Task: estimate the ML-r²SCAN result for rhombohedral Hf$_{3}$W(PO$_{4}$)$_{6}$ (R3, rhombohedral) (at 300 K).
Answer: lattice thermal conductivity 0.98 W/(m K)

Task: estimate the ML-r²SCAN result for GdH2 (Fm-3m).
Answer: Poisson ratio 0.239

Task: estimate the ML-r²SCAN+rVV10 and r²SCAN result for trigonal LiHgBr$_{3}$ (P3$_{1}$21, trigonal).
Answer: largest clamped film e31f 0.152 C/m²

Q: What does ML-r²SCAN give for BaTa2O6 (P4/mmm)?
A: The estimated least direct gap is 3.01 eV.

Task: estimate the ML-r²SCAN result for orthorhombic ScMgGa$_{4}$ (Immm, orthorhombic).
Answer: unscreened plasma energy of free electrons 5.25 eV

Q: What does ML-r²SCAN and HSE06 give for K2Cu2SeO6 (C2/m)?
A: The strongest infrared line's intensity is 1553 km/mol.

Q: What does ML-r²SCAN give for orthorhombic ordered Rb$_{0.75}$Na$_{0.25}$Pb (Cmcm, orthorhombic) (at 300 K)?
A: The median free path (heat carriers) is 11.8 nm.

Task: estimate the ML-r²SCAN+U result for ScGa2TaO6 (P3).
Answer: Debye temperature of the mean phonon frequency 674 K

Task: estimate the ML-r²SCAN+rVV10 result for orthorhombic Ag$_{2}$SrAlF$_{7}$ (Imma, orthorhombic).
Answer: density 5.07 g/cm³

Q: What does ML-r²SCAN+rVV10 and r²SCAN give for tetragonal MgZn$_{2}$CdTe$_{4}$ (I$\bar{4}$2m, tetragonal)?
A: The size of hydrostatic d is 0.00 pC/N.

Q: What does ML-r²SCAN+rVV10 shifted to the HSE06 gap give for triclinic C$_{11}$H$_{12}$AtMoN$_{2}$O$_{9}$P$_{2}$ (P$\bar{1}$, triclinic)?
A: The refractive index at 589 nm is 1.97.

Task: estimate the ML-r²SCAN+rVV10 with HSE06 band edges result for a hexagonal MoP(10$\bar{1}$0)/orthorhombic CaCl$_{2}$(010) Schottky contact (remark: this method failed a lab check).
Answer: hole barrier 3.07 eV